Surrogate-model predictions

- β-Ga2O3, 1NN complex of a single Li interstitial with a vacancy left by a missing O atom: ML-estimated HSE06 binding energy with pair and constituents neutral 0.17 eV
- polar orthorhombic HfO2, Zr-on-Hf substitution adjacent to one Re atom in place of a host Hf atom: surrogate HSE06 binding energy (positive if they attract) (Re_Hf(+1) + Zr_Hf(0) → Re_Hf–Zr_Hf(+1)) -0.01 eV